FeGe₈Pt₁₀Ti₁₀Zn₅ (space group Pmm2)
functional: ML-r2SCAN
plasma frequency: 1.6 eV

GeNaP₂Se₄ (space group I4̄2m)
functional: ML-r2SCAN+rVV10
predicted energy band gap: 0.0 eV

V7B4As4 (space group P21), (001) surface
functional: ML-r2SCAN
r2SCAN-calculated hydrogen adsorption energy ΔE_H: -0.6 eV

AlTc₃ (space group Fm3̄m)
functional: ML-r2SCAN
bulk elastic modulus: 263 GPa

As₂Np₉S₁₀Y₃ (space group Cmcm)
functional: ML-r2SCAN
modulus of elasticity in shear: 44 GPa

As₂H₇Sn₂ (space group P2₁/c), neutral vacancy on the tin sublattice (V_Sn), Sn-rich
functional: ML-r2SCAN
ΔEf: 0.1 eV

amorphous As20Se37Te43
functional: ML-r2SCAN with HSE06's shift
remark: a learned potential made the glass; this method failed a lab check
predicted optical band gap (Tauc): 0.8 eV

Mg₂V₂O₇ (001) (P1̄) covered by WN (101̄2) (P6̄m2)
functional: ML-r2SCAN+rVV10 with HSE06 band edges
remark: this method failed a lab check
electron barrier height: 0.5 eV